Output of a DFT surrogate for possibly hypothetical materials (not simulated directly).

| crystal | symmetry | method | estimated band-gap energy [eV] |
|---|---|---|---|
| orthorhombic Mo4YLaN10 | Pnma | ML-DFT-HSE06 | 1.75 |
| Ga2Si2O7 | P-31m | ML-DFT-HSE06 | 5.87 |
| monoclinic Ca3GeO4Cl2 | P21/c | ML-DFT-HSE06 | 5.92 |
| (PF3)(CF4) | P21/c | ML-HSE06+D3 | 9.72 |
| rhombohedral V2Zn2CaO8 | R-3 | ML-DFT-HSE06 | 4.70 |
| monoclinic FeMnAgO4 | P2/c | ML-DFT-HSE06 | 2.13 |
| rhombohedral La2Ba2S3 | R-3 | ML-DFT-HSE06 | 0.00 |
| Mg3HgTe4 | P-43m | ML-HSE06 with spin-orbit coupling | 1.79 |
| triclinic C6H8N10O10 | P-1 | ML-DFT-HSE06 | 3.40 |
| cubic SnCuScPd | F-43m | ML-DFT-HSE06 | 0.00 |
| orthorhombic ZnZr5Sb2 | Pnma | ML-DFT-HSE06 | 0.00 |
| RbLi4Ni2H11 | P212121 | ML-DFT-HSE06 | 2.22 |
| Ca3TiGa6H4 | P4/mmm | ML-DFT-HSE06 | 0.00 |
| NaLiCaI4 | P4122 | ML-DFT-HSE06 | 4.92 |
| Rb2SeO4 | Pnma | ML-DFT-HSE06 | 6.00 |
| cubic ZnSiF6 | F-43m | ML-DFT-HSE06 | 8.57 |